Surrogate-model predictions

ZnTe (space group F-43m), complex of one Fe atom in place of a host Zn atom and Si on the Zn sublattice at nearest-neighbour separation | surrogate HSE06 (remark: shallow levels aren't counted) | transition level for 0/-2 relative to the VBM: 2.17 eV
wurtzite GaN, substitutional Ca on the Ga sublattice next to Y replacing a Ga atom | surrogate HSE06 (remark: shallow levels aren't counted) | energy of the +1/0 transition above the valence band top: 0.11 eV
β-Si3N4, Ge_Si-Ta_Si pair | ML-estimated HSE06 (remark: shallow levels aren't counted) | transition level for 0/-1 relative to the VBM: 3.87 eV
4H-SiC, B on C's site next to In on Si's site | estimated HSE06 (remark: shallow levels aren't counted) | transition level above valence band (0/-1): 1.12 eV
diamond, Ge atom occupying a C site paired with an extra, interstitial Cu atom | ML-HSE06 (remark: shallow levels aren't counted) | +1/0 ionization level above the VBM: 3.33 eV
diamond cubic Si, nearest-neighbour configuration of P on the Si sublattice and a single K interstitial | ML-estimated HSE06 (remark: shallow levels aren't counted) | ε(+2/0) referenced to the valence band edge: 0.88 eV
hexagonal La2O3, nearest-neighbor pair of a H interstitial and Zr at a La site | surrogate HSE06 (remark: shallow levels aren't counted) | (0/-1) level measured from the valence band maximum: 4.97 eV
bixbyite Y2O3, N on O's site next to interstitial Cu | ML-predicted HSE06 (remark: shallow levels aren't counted) | thermodynamic charge transition level (+6/+5) from the valence band: 0.7 eV